Surrogate-model predictions

When the (As_N–Al_N) defect complex in 2H-aluminium nitride is calculated with surrogate DFT-HSE06, the binding energy (positive if they attract) (between neutral defects) is 0.88 eV.
When the (Zn_Hf–Si_Zr) defect complex in hafnium zirconate (HfZrO4) in Pc, No. 7 (an ordered alloy) is calculated with estimated DFT-HSE06, the binding energy (positive if they attract) (Si_Zr(-2) + Zn_Hf(-2) → Si_Zr–Zn_Hf(-4)) is -0.05 eV.
We ran ML-estimated DFT-HSE06 on Si on N's site next to Sr on Si's site in beta-Si3N4 in P63/m and found that its binding energy (positive if they attract) (between neutral defects) is 5.07 eV.
When the (H_i–Y_Mo) defect complex in molybdenite (molybdenum(IV) sulfide) in P6_3/mmc, No. 194 is calculated with surrogate DFT-HSE06, the binding energy (positive if they attract) (Y_Mo(-1) + H_i(+1) → Y_Mo–H_i(0)) is 0.86 eV.
When the (Te_As–La_Ga) defect complex in cubic gallium monoarsenide is calculated with surrogate DFT-HSE06, the binding energy (positive if they attract) (La_Ga(0) + Te_As(+1) → La_Ga–Te_As(+1)) is 0.05 eV.
We ran ML-predicted DFT-HSE06 on In on Si's site next to interstitial Be in diamond cubic Si in Fd-3m and found that its binding energy (positive if they attract) (Fermi level at the conduction band's bottom) is 0.27 eV.
We ran ML-predicted DFT-HSE06 on the (Y_La–B_La) defect complex in hexagonal lanthanum(III) oxide and found that its binding energy (positive if they attract) (B_La(-2) + Y_La(-1) → B_La–Y_La(-3)) is 0.26 eV.
We ran ML-predicted DFT-HSE06 on the (N_Se–C_Se) defect complex in sphalerite zinc monoselenide and found that its binding energy (positive if they attract) (C_Se(-2) + N_Se(-1) → C_Se–N_Se(-3)) is -0.59 eV.
We ran ML-estimated DFT-HSE06 on the (In_Ge–Be_Ge) defect complex in diamond-cubic germanium in Fd-3m, No. 227 and found that its binding energy (positive if they attract) (Be_Ge(-2) + In_Ge(-1) + h⁺ → Be_Ge–In_Ge(-2)) is -0.21 eV.
We ran ML-predicted DFT-HSE06 on F on Si's site next to Te on Si's site in 4H-SiC in P63mc and found that its binding energy (positive if they attract) (between neutral defects) is 2.42 eV.
We ran ML-DFT-HSE06 on K on Zr's site next to interstitial F in ZrSiO4 in I41/amd and found that its binding energy (positive if they attract) (K_Zr(-1) + F_i(0) → K_Zr–F_i(-1)) is 1.57 eV.
When the (P_Al–Ga_Al) defect complex in theta-aluminium oxide in C2/m, No. 12 is calculated with estimated DFT-HSE06, the binding energy (positive if they attract) (Ga_Al(0) + P_Al(+2) → Ga_Al–P_Al(+2)) is -0.03 eV.
When the (C_i–K_Si) defect complex in quartz (silicon(IV) oxide) in P3_221, No. 154 is calculated with surrogate DFT-HSE06, the binding energy (positive if they attract) (K_Si(-1) + C_i(+1) → K_Si–C_i(0)) is 4.41 eV.
We ran ML-predicted DFT-HSE06 on the (O_i–Cu_Ga) defect complex in beta-gallia in C2/m, No. 12 and found that its binding energy (positive if they attract) (Cu_Ga(-2) + O_i(0) → Cu_Ga–O_i(-2)) is 0.45 eV.
We ran ML-estimated DFT-HSE06 on the (Fe_i–Li_Ga) defect complex in hexagonal gallium mononitride and found that its binding energy (positive if they attract) (Li_Ga(-1) + Fe_i(+1) → Li_Ga–Fe_i(0)) is 2.89 eV.
We ran surrogate DFT-HSE06 on the (Cr_i–Li_W) defect complex in 2H-tungsten(IV) selenide in P6_3/mmc, No. 194 and found that its binding energy (positive if they attract) (Li_W(-2) + Cr_i(+2) → Li_W–Cr_i(0)) is 2.58 eV.
We ran surrogate DFT-HSE06 on Mg on Hf's site next to Si on O's site in HfO2 in Pca21 and found that its binding energy (positive if they attract) (Mg_Hf(-2) + Si_O(0) → Mg_Hf–Si_O(-2)) is 0.57 eV.
We ran estimated DFT-HSE06 on the (K_i–Li_In) defect complex in zinc blende indium monophosphide and found that its binding energy (positive if they attract) (Li_In(-2) + K_i(+1) → Li_In–K_i(-1)) is 0.95 eV.
We ran ML-estimated DFT-HSE06 on the (W_Zn–Hf_Ga) defect complex in indium gallium zinc oxide (InGaZnO4) in P2/m, No. 10 (an ordered alloy) and found that its binding energy (positive if they attract) (Hf_Ga(+1) + W_Zn(+1) + e⁻ → Hf_Ga–W_Zn(+1)) is -0.11 eV.
When the (Hf_Ge–Be_Ge) defect complex in alpha-quartz germanium oxide in P3_121, No. 152 is calculated with ML-DFT-HSE06, the binding energy (positive if they attract) (Be_Ge(0) + Hf_Ge(0) → Be_Ge–Hf_Ge(0)) is 0.8 eV.
We ran surrogate DFT-HSE06 on Re on Hf's site next to Sc on Hf's site in HfSiO4 in I41/amd and found that its binding energy (positive if they attract) (Re_Hf(-1) + Sc_Hf(-1) → Re_Hf–Sc_Hf(-2)) is -0.24 eV.
When Cl on S's site next to a vacancy of W in 2H-WS2 in P63/mmc is calculated with ML-estimated DFT-HSE06, the binding energy (positive if they attract) (Cl_S(+1) + v_W(-1) → Cl_S–v_W(0)) is 1.78 eV.
When the (N_i–P_Te) defect complex in zinc blende cadmium(II) telluride is calculated with ML-predicted DFT-HSE06, the binding energy (positive if they attract) (P_Te(-1) + N_i(+1) → P_Te–N_i(0)) is 1.13 eV.
When the (Sn_Zn–P_Zn) defect complex in wurtzite zinc monoxide in P6_3mc, No. 186 is calculated with ML-estimated DFT-HSE06, the binding energy (positive if they attract) (P_Zn(+1) + Sn_Zn(+1) + e⁻ → P_Zn–Sn_Zn(+1)) is 0.47 eV.
We ran ML-predicted DFT-HSE06 on the (W_B–O_N) defect complex in cubic boron nitride and found that its binding energy (positive if they attract) (O_N(+1) + W_B(+3) → O_N–W_B(+4)) is -2.56 eV.
We ran ML-DFT-HSE06 on the (K_Y–Fe_Y) defect complex in cubic yttrium(III) oxide and found that its binding energy (positive if they attract) (Fe_Y(0) + K_Y(-2) → Fe_Y–K_Y(-2)) is 0.5 eV.
When the (Li_i–Al_C) defect complex in cubic diamond (carbon) is calculated with estimated DFT-HSE06, the binding energy (positive if they attract) (Al_C(-1) + Li_i(+1) → Al_C–Li_i(0)) is 1.92 eV.
When the (Sn_Ti–Fe_Ti) defect complex in antiferrodistortive strontium titanium oxide is calculated with ML-estimated DFT-HSE06, the binding energy (positive if they attract) (Fe_Ti(-1) + Sn_Ti(0) → Fe_Ti–Sn_Ti(-1)) is -0.1 eV.
When the (Na_i–Ag_Ca) defect complex in cubic calcium difluoride is calculated with ML-estimated DFT-HSE06, the binding energy (positive if they attract) (Ag_Ca(-1) + Na_i(+1) → Ag_Ca–Na_i(0)) is 0.98 eV.
When the (Cr_i–Y_Al) defect complex in rhombohedral lanthanum aluminum oxide is calculated with estimated DFT-HSE06, the binding energy (positive if they attract) (Y_Al(0) + Cr_i(0) → Y_Al–Cr_i(0)) is 0.31 eV.
We ran estimated DFT-HSE06 on B on Ge's site next to P on Ge's site in zinc-blende SiGe in F-43m (an ordered alloy) and found that its binding energy (positive if they attract) (B_Ge(-1) + P_Ge(+1) → B_Ge–P_Ge(0)) is 0.2 eV.
We ran estimated DFT-HSE06 on the (V_O–As_O) defect complex in alpha-tin(II) oxide in P4/nmm, No. 129 and found that its binding energy (positive if they attract) (As_O(-1) + v_O(+2) → As_O–v_O(+1)) is 0.97 eV.